According to ML-DFT-HSE06, amorphous Ti0.64Y0.26Si0.1O1.87 (remark: a learned potential made the glass) has a predicted gap with tail states of 4.18 eV.
According to ML-r2SCAN+rVV10, the (100) NbV5Ni21SbAs6 surface [I-43m, #217] has a work function φ of 4.72 eV.